# Values estimated by a neural network for materials that may not exist (not simulated directly)

[ML-r2SCAN on a learned potential's paths] SrAl2O4 (P21/m), O migration by the vacancy mechanism, charge: -2, path: the easiest: activation energy for migration = 1.00 eV
[ML-r2SCAN] cubic ZnLaAl4 (#216): shear modulus μ = 36.5 GPa
[ML-r2SCAN+rVV10] tetragonal CdSi2Te(112) (#123): E_surf = 0.34 J m-2
[ML-r2SCAN] orthorhombic Cs2Sc3Ge3 (#63): formation energy per atom = -0.55 eV per atom
[ML-r2SCAN] CdNa2NiO2 (I4/mmm): formation energy per atom = -1.09 eV per atom
[ML-r2SCAN] tetragonal Hg3AuS4 (#121): resistivity ρ at 300 K = 107 μΩ cm
[ML-r2SCAN+rVV10] V2MoO8(010)/B32 LiIn(111) (remark: this method failed a lab check): work per unit area to separate the interface into two free surfaces = 2.27 J m-2
[ML-r2SCAN] La4SiC2Ga (P-6m2): compression modulus = 60 GPa